Crystal & Space group & System & Theory & Energy to exchange two nearby atoms [eV] \\
\hline
Cu$_{2}$Fe$_{2}$O$_{5}$ & No. 62 & Cu and Fe on each other's sites, charge: 0 & ML-r2SCAN+U & 0.76 \\